Q: What does ML-r²SCAN shifted to the HSE06 gap give for Cu4 O6 Pt1 [R-3c]?
A: The optical absorption coefficient for vertical transitions at a wavelength of 589 nm is 0.0 per μm.

Q: What does ML-r²SCAN+U give for Cr4 La3 O16 Y1 [P1] (300 K)?
A: The heat-capacity-weighted anharmonic linewidth (% of frequency) is 2.64.